## LaBi₃O₆ in I4/mmm, #139, O vacancy (V_O)
an ML model of the study of a defect (r2SCAN, against HSE06's band edges) results
remark: further charges may be stable
mid-gap defect formation energy in the most favourable chemical-potential limit: -0.74 eV

## GeSi3O8 in P3221, Mg on Ge's site, in the growth that favours it most
ML-r2SCAN with HSE06 band edges results
remark: further charges may be stable
defect formation energy E^f for a mid-gap Fermi level: 2.58 eV

## Ga₂Te₅ in Cmc2₁, #36, substitutional I on the Te site (I_Te), under the most favorable growth conditions for the defect
ML-r2SCAN+rVV10 with HSE06 band edges results
remark: further charges may be stable
defect formation energy E^f for a mid-gap Fermi level: 1.11 eV

## Na₅AlO₄ in Pbca, #61, Na vacancy (V_Na), under the most favorable growth conditions for the defect
ML-r2SCAN with HSE06 band edges results
remark: further charges may be stable
defect formation energy E^f for a mid-gap Fermi level: 0.58 eV